{"formula": "Cu4O(PO4)2", "sg": "P-1, #2", "xc": "ML-r2SCAN and HSE06", "summed IR intensity ΣI_IR [km/mol]": 10519}
{"formula": "PbIF", "sg": "P4/nmm, #129", "xc": "ML-r2SCAN+rVV10 and r2SCAN", "summed IR intensity ΣI_IR [km/mol]": 947}
{"formula": "La2Zn2O5", "sg": "Cc", "xc": "ML-r²SCAN", "summed IR intensity ΣI_IR [km/mol]": 6802}
{"formula": "BaDyGaO4", "sg": "P2_12_12_1, #19", "xc": "ML-r²SCAN", "summed IR intensity ΣI_IR [km/mol]": 4929}
{"formula": "YCd8Bi7Br8O16", "sg": "P-1, #2", "xc": "ML-r2SCAN+rVV10 and r2SCAN", "summed IR intensity ΣI_IR [km/mol]": 14601}
{"formula": "Na3PS3", "sg": "P2_13, #198", "xc": "ML-r²SCAN", "summed IR intensity ΣI_IR [km/mol]": 1716}
{"formula": "La4As3PSe8S8", "sg": "P-1, #2", "xc": "ML-r2SCAN+rVV10 and r2SCAN", "summed IR intensity ΣI_IR [km/mol]": 4322}
{"formula": "Ni2Se3O8", "sg": "P4_2/mmc, #131", "xc": "ML-r2SCAN+U and PBEsol+U", "summed IR intensity ΣI_IR [km/mol]": 7403}